# Estimates from a network trained on simulations for materials that may not exist (not calculations)

Calculations on orthorhombic Zr$_4$Y$_3$LaN$_4$O$_8$ (Ibca, no. 73) with ML-r²SCAN yield an ε$_{inf}$ of 5.47.
Calculations on the (011) surface of BaPdTl (Pbcm) with ML-r²SCAN yield a γ$_{surf}$ of 0.53 J m⁻².